Estimated by a model fitted to DFT

With estimated r2SCAN+rVV10, we obtain for tetragonal W₅Si₃(100) grown on D0a TaNi₃(010) an ideal work of separation (W_sep) of 4.3 J/m². With estimated r2SCAN+rVV10, we obtain for cubic CoAl(100) grown on hexagonal TlInS₂(0001) (remark: this method failed a lab check: work of separation) an ideal work of separation (W_sep) of 1.1 J/m². With estimated r2SCAN+rVV10, we obtain for pyrochlore La₂Zr₂O₇(110) grown on tetragonal BaSrTi₂O₆(100) [perovskite (110)] an ideal work of separation (W_sep) of 1 J/m². Calculations on trigonal Co₂AlSi₂(011̄1) grown on cubic Pd₃Sn(111) with estimated r2SCAN+rVV10 yield an ideal work of separation (W_sep) of 2.7 J/m².